{"formula": "monoclinic CuAgSn₄", "sg": "C2/c, #15", "xc": "ML-r2SCAN", "plasmonic quality −ε1/ε2 at 633 nm": 1.0}
{"formula": "trigonal MnRuAl₃", "sg": "P3m1, #156", "xc": "ML-r2SCAN", "plasmonic quality −ε1/ε2 at 633 nm": 0.0}